Compound	Theory	Remark	Electron barrier from the first layer into the second [eV]
Sr0.5Pb0.5TiO3/BiGa0.25Sc0.75O3 heterojunction, pseudomorphic on KTa0.5Nb0.5O3(001)	an ML model of a dielectric-dependent hybrid+SOC	this method failed a lab check	0.79